formula & space group & theory & electron effective mass [mₑ] \\
\hline
BaMn$_2$O$_9$V$_2$ & Pnma, orthorhombic & ML-r²SCAN+U & 8 \\
S$_2$SnSr & Pmc2$_1$, orthorhombic & ML-r²SCAN+rVV10 & 0.3 \\
GeMgO$_{12}$TiV$_3$ & P1, triclinic & ML-r2SCAN & 4 \\
Cl$_6$LiPbRb & P312, trigonal & ML-r²SCAN+rVV10 & 1.5 \\
TiHCl6 & P-1 & ML-r²SCAN+rVV10 & 9 \\
Al$_5$Cr$_3$O$_{12}$ & P321, trigonal & ML-r²SCAN+U & 9 \\
O$_2$Rb$_3$Te$_2$V & Imm2, orthorhombic & ML-r²SCAN+rVV10 & 3 \\
Bi6ZnO7(PO4)2 & P-1 & ML-r2SCAN & 0.8 \\
C$_{17}$H$_{17}$BrO$_4$ & P$\bar{1}$, triclinic & ML-r²SCAN+rVV10 & 9 \\
K3NiH5 & P4/mbm & ML-r2SCAN & 1.5 \\
Ba$_{14}$Bi$_6$CrNa$_2$Se$_9$Th & R3, rhombohedral & ML-r²SCAN+rVV10 & 2.3 \\
BaCa$_2$S$_4$Sr & P2/m, monoclinic & ML-r²SCAN+rVV10 & 0.5 \\